Estimated by a model fitted to DFT

crystal	space group	case	method	association energy (> 0 is attractive) for (S_O-Y_Hf) (q = -1) from S_O (q = 0) + Y_Hf (q = -1) [eV]
monoclinic HfO₂	No. 14	yttrium on the hafnium site paired with sulfur on the oxygen site	ML-HSE06	0.21